1. BaMgPH(102) slab (P21/c, No. 14): ML-r2SCAN+rVV10 ionisation energy 3.9 eV
2. amorphous Ge51Sb14Te28Se7: ML-r2SCAN+D3 (remark: a learned potential made the glass) energy of formation 0.0 eV per atom
3. Ca2Au5Al5 (Pmmm, No. 47), neutral Al-site vacancy (V_Al), at the Al-rich extreme: ML-DFT (r2SCAN) defect formation enthalpy ΔHf 1.1 eV
4. PbBiO4 (Pcca, No. 54), neutral O-site vacancy (V_O), at the O-rich extreme: ML-DFT (r2SCAN) defect formation enthalpy ΔHf 0.6 eV
5. NaMgVF6 (P321, No. 150): ML-r2SCAN+U (remark: without LO-TO splitting) ω_max(Γ) 596 cm-1
6. amorphous SiO2/HfO2 stack with an oxide layer whose cations are 50% lithium and 50% lanthanum at a combined areal density of 3.6×10¹⁴ cm⁻²: ML-DFT (r2SCAN) (remark: a learned potential made the glass; this method failed a lab check; the HfO2 is largely crystalline) shift in threshold voltage -0.78 V
7. junction between In0.125Ga0.875As0.875P0.125 and In0.375Ga0.625As0.375P0.625, strained to Ge (110): ML-HSE06 with spin–orbit coupling (remark: this method failed a lab check) valence band lineup (In0.125Ga0.875As0.875P0.125 measured from In0.375Ga0.625As0.375P0.625) 0.2 eV
8. InP/In0.9375Al0.0625As0.75P0.25 on InP(001): ML-HSE06 with spin–orbit coupling (remark: this method failed a lab check) valence band lineup (InP measured from In0.9375Al0.0625As0.75P0.25) -0.4 eV
9. film of Pt3Ge2(100) [Pnma] on LaBO3(101) [Pnma]: ML-r2SCAN+rVV10 with HSE06 band edges (remark: this method failed a lab check) Schottky barrier height for electrons 3.3 eV
10. YHf2N3 (C2/m), (010) surface: ML-RPBE ΔE_NH3* (RPBE) -0.7 eV
11. a-GaO0.91N0.39/3C-SiC: ML-r2SCAN with hybrid band edges (remark: a learned potential made the glass; this method failed a lab check) electron tunneling barrier -0.2 eV
12. junction between In0.0625Ga0.9375As0.5Sb0.5 and Ge, strained to AlAs0.8125Sb0.1875 (001): ML-HSE06 with spin–orbit coupling (remark: this method failed a lab check) conduction band lineup (Ge measured from In0.0625Ga0.9375As0.5Sb0.5) -0.2 eV
13. Cu8SnGe3Pd4 (I4/m, No. 87): ML-DFT (r2SCAN) bulk elastic modulus 146 GPa
14. junction between β-Al1.25In0.5Ga0.25O3 and β-Ga0.75Al1.25O3, strained to β-Al0.75In0.5Ga0.75O3 (−201): an ML model of a dielectric-dependent hybrid with spin–orbit coupling (remark: this method failed a lab check) conduction band lineup (β-Al1.25Ga0.75O3 measured from β-Al1.25In0.5Ga0.25O3) 0.2 eV
15. 1T-TaSe2/1L-GaTe: ML-r2SCAN+rVV10 unrelaxed separation energy per unit area 0.3 J m⁻²
16. ZnS(110) [F-43m] on La2O2Te(102) [I4/mmm]: ML-r2SCAN+rVV10 (remark: this method failed a lab check) work of separation per unit area 0.6 J m⁻²